Machine-learning estimates, not calculations

Calculations on Mg3Sb2(0001) deposited on ilmenite-type CaSnO3(0001) with ML-r²SCAN+rVV10 yield a work of separation of 1.12 J/m². With ML-r²SCAN+rVV10, we obtain for P6/mmm SrPd5(0001) on P21 Te2O5(001) (remark: this method failed a lab check: work of separation) a work of separation of 1.48 J/m². Calculations on MgCu2(110) deposited on K2Te(111) with ML-r²SCAN+rVV10 (remark: this method failed a lab check: work of separation) yield a work of separation of 0.67 J/m². With ML-r²SCAN+rVV10, we obtain for Bi2SiO5(110) deposited on BaCu2Se2(100) a work of separation of 0.99 J/m². With ML-r²SCAN+rVV10, we obtain for TiSi(001) deposited on hexagonal ZnS(0001)A (remark: this method failed a lab check: work of separation) a work of separation of 1.53 J/m². Calculations on Ho(0001) deposited on Ag3Sn(001) with ML-r²SCAN+rVV10 yield a work of separation of 2.53 J/m². Calculations on YbHg(100) deposited on MgTe(11-20) with ML-r²SCAN+rVV10 (remark: this method failed a lab check: work of separation) yield a work of separation of 1.02 J/m². Calculations on Pm-3m TaIr3(111) on Pm-3m CuAu3(100) with ML-r²SCAN+rVV10 yield a work of separation of 3.84 J/m². With ML-r²SCAN+rVV10, we obtain for Cr3C2(001) deposited on Cs2PtC2(10-10) (remark: this method failed a lab check: work of separation) a work of separation of 0.85 J/m². With ML-r²SCAN+rVV10, we obtain for Fm-3m Pt(110) on P2/c MgWO4(010) (remark: this method failed a lab check: work of separation) a work of separation of 1 J/m². With ML-r²SCAN+rVV10, we obtain for the Re(0001)/PtSi(011) (MnP structure) interface (remark: this method has passed no lab check, and failed one on pairs that react) a work of separation of 3.4 J/m². With ML-r²SCAN+rVV10, we obtain for F-43m ZnSe(110) on Fm-3m HgF2(110) a work of separation of 1.44 J/m². Calculations on P-31m CaSb2O6(10-11) on P42/mnm MgF2(101) with ML-r²SCAN+rVV10 yield a work of separation of 0.95 J/m². Calculations on ZrRh3(110) deposited on Mo5Si3(110) with ML-r²SCAN+rVV10 yield a work of separation of 4.74 J/m². With ML-r²SCAN+rVV10, we obtain for TiSi2(010) (Cmcm) deposited on Y4C5(110) a work of separation of 2.77 J/m². Calculations on Re(10-10) deposited on Hf(10-11) with ML-r²SCAN+rVV10 yield a work of separation of 5.11 J/m².